Crystal, Symmetry, System, Theory, Remark, Trap level Et − Ev (+/0) [eV]
Fe4O18RaZn11, Pc, native Ra interstitial, ML-r2SCAN with HSE06 band edges, further charges may be stable, 3.11
C4H8Br2CdO4Pb2, P-1, vacant Br site, ML-DD-RSH-CAM, further charges may be stable, 4.31